Surrogate-model predictions

ML-HSE06 predicts that Nb on C's site next to P on C's site in 4H-SiC (remark: shallow levels aren't counted) has a transition level above valence band (+1/0) of 2.62 eV.
estimated HSE06 predicts that As at an O site next to a V_Al vacancy in α-Al2O3 (remark: shallow levels aren't counted) has a transition level above valence band (+4/+2) of 1.47 eV.
surrogate HSE06 predicts that one C atom in an interstitial position immediately neighbouring Ta on the Hf sublattice in o-HfO2 in Pca21 (remark: shallow levels aren't counted) has a +1/-1 level relative to the VBM of 3.43 eV.